Surrogate-model predictions

| formula | symmetry | system | functional | binding energy (positive if they attract) (Li_Hf(0) + H_i(+1) → Li_Hf–H_i(+1)) [eV] |
|---|---|---|---|---|
| hafnium oxide (HfO2) | Pca2_1 | lithium–hydrogen complex (Li_Hf–H_i) | ML-predicted hybrid DFT (HSE06) | 0.83 |